Surrogate-model predictions

{"compound": "HfMo₂ (111) (Fd3̄m)/Dy (0001) (P6₃/mmc) interface", "method": "ML-estimated r2SCAN+rVV10", "work of separation [J/m²]": 3.7}
{"compound": "TaAs₂ (201̄) (C2/m)/HfGeO₄ (001) (I4₁/a) interface", "method": "ML-estimated r2SCAN+rVV10", "remark": "this method failed a lab check: work of separation", "work of separation [J/m²]": 0.9}
{"compound": "ZrSi₂ (021) (Cmcm)/AgYTe₂ (101) (P4̄2₁m) interface", "method": "ML-estimated r2SCAN+rVV10", "remark": "this method failed a lab check: work of separation", "work of separation [J/m²]": 1}
{"compound": "Pt (111) (Fm3̄m)/FeAl₃Si₂ (110) (Pbcn) interface", "method": "ML-estimated r2SCAN+rVV10", "work of separation [J/m²]": 4.6}
{"compound": "Ag₃Sn (100) (Pmmn)/MgMoN₂ (0001) (P6₃/mmc) interface", "method": "ML-estimated r2SCAN+rVV10", "remark": "this method failed a lab check: work of separation", "work of separation [J/m²]": 1.8}
{"compound": "Fd-3m YPt2(110) on F-43m GaN(110)", "method": "ML-estimated r2SCAN+rVV10", "remark": "this method failed a lab check: work of separation", "work of separation [J/m²]": 2.6}
{"compound": "ZnGa₂O₄ (111) (Fd3̄m)/RbDyO₂ (0001) (R3̄m) interface", "method": "ML-estimated r2SCAN+rVV10", "work of separation [J/m²]": 1.4}
{"compound": "V₃B₂ (201) (P4/mbm)/Ag₂SO₄ (011) (Fddd) interface", "method": "ML-estimated r2SCAN+rVV10", "remark": "this method failed a lab check: work of separation", "work of separation [J/m²]": 2.1}
{"compound": "P6/mmm NbB2(10-11) on Pnma GeSe(100)", "method": "ML-estimated r2SCAN+rVV10", "remark": "this method failed a lab check: work of separation", "work of separation [J/m²]": 0.9}
{"compound": "PaN (111) (Fm3̄m)/BaAg₂ (011) (Imma) interface", "method": "ML-estimated r2SCAN+rVV10", "work of separation [J/m²]": 1.7}
{"compound": "SrZrO₃ (110) (Pm3̄m)/SiO₂ (100) (P4₁2₁2) interface", "method": "ML-estimated r2SCAN+rVV10", "work of separation [J/m²]": 2.7}
{"compound": "P63/mmc Ru(0001) on Pnnm FeSe2(010)", "method": "ML-estimated r2SCAN+rVV10", "remark": "this method failed a lab check: work of separation", "work of separation [J/m²]": 2.5}
{"compound": "HfB₁₂ (110) (Fm3̄m)/ScGe (001) (Cmcm) interface", "method": "ML-estimated r2SCAN+rVV10", "work of separation [J/m²]": 3.1}
{"compound": "YSi₂ (001) (I4₁/amd)/PbClF (001) (P4/nmm) interface", "method": "ML-estimated r2SCAN+rVV10", "remark": "this method failed a lab check: work of separation", "work of separation [J/m²]": 0.6}
{"compound": "TiRu (100) (Pm3̄m)/InSb (100) (F4̄3m) interface", "method": "ML-estimated r2SCAN+rVV10", "remark": "this method failed a lab check: work of separation", "work of separation [J/m²]": 3.2}
{"compound": "V₂GaC (0001) (P6₃/mmc)/NdPt₂ (110) (Fd3̄m) interface", "method": "ML-estimated r2SCAN+rVV10", "work of separation [J/m²]": 4.1}
{"compound": "Pm-3m HoRh(110) on Cmcm Hf3AlN(021)", "method": "ML-estimated r2SCAN+rVV10", "work of separation [J/m²]": 3.3}
{"compound": "F-43m ScNiBi(110) on Pn-3m Cu2O(110)", "method": "ML-estimated r2SCAN+rVV10", "work of separation [J/m²]": 2.3}
{"compound": "La₂Hf₂O₇ (110) (Fd3̄m)/RbLaO₂ (101̄4) (R3̄m) interface", "method": "ML-estimated r2SCAN+rVV10", "work of separation [J/m²]": 1}
{"compound": "OsP₂ (010) (Pnnm)/Al₅C₃N (0001) (P6₃/mmc) interface", "method": "ML-estimated r2SCAN+rVV10", "work of separation [J/m²]": 0.9}
{"compound": "Cmc21 BaZnF4(010) on Fm-3m GeTe(100)", "method": "ML-estimated r2SCAN+rVV10", "work of separation [J/m²]": 0.3}
{"compound": "BaZrO₃ (100) (Pm3̄m)/SnF₄ (001) (I4/mmm) interface", "method": "ML-estimated r2SCAN+rVV10", "work of separation [J/m²]": 0.6}
{"compound": "PrHg (100) (Pm3̄m)/YSi₂ (101̄0) (P6/mmm) interface", "method": "ML-estimated r2SCAN+rVV10", "work of separation [J/m²]": 2.4}
{"compound": "Cu (001) on a CoSi (001) substrate", "method": "ML-estimated r2SCAN+rVV10", "remark": "this method has passed no lab check, and failed one on pairs that react", "work of separation [J/m²]": 3.2}
{"compound": "LaH₂ (111) (Fm3̄m)/Pd₃Sn (110) (Pm3̄m) interface", "method": "ML-estimated r2SCAN+rVV10", "work of separation [J/m²]": 2.6}
{"compound": "Sb₂Te₃ (0001) (R3̄m)/AlNbO₄ (001) (C2/m) interface", "method": "ML-estimated r2SCAN+rVV10", "work of separation [J/m²]": 0.3}
{"compound": "La (0001) (P6₃/mmc)/Pd₃Sn (111) (Pm3̄m) interface", "method": "ML-estimated r2SCAN+rVV10", "work of separation [J/m²]": 2.9}
{"compound": "TiGa₃ (001) (I4/mmm)/Mo₃Si (100) (Pm3̄n) interface", "method": "ML-estimated r2SCAN+rVV10", "work of separation [J/m²]": 3.9}
{"compound": "P21/c Co2Al9(001) on Cmce Ba2PdF6(100)", "method": "ML-estimated r2SCAN+rVV10", "remark": "this method failed a lab check: work of separation", "work of separation [J/m²]": 1.4}
{"compound": "Pd₂Si (101̄0) (P6̄2m)/ZrSi (001) (Cmcm) interface", "method": "ML-estimated r2SCAN+rVV10", "work of separation [J/m²]": 3.2}
{"compound": "Ti₂AlN (0001) (P6₃/mmc)/HfO₂ (001) (P4₂/nmc) interface", "method": "ML-estimated r2SCAN+rVV10", "remark": "this method failed a lab check: work of separation", "work of separation [J/m²]": 2.9}
{"compound": "Ag (001) on a NbO (110) substrate", "method": "ML-estimated r2SCAN+rVV10", "remark": "this method has passed no lab check, and failed one on pairs that react", "work of separation [J/m²]": 2}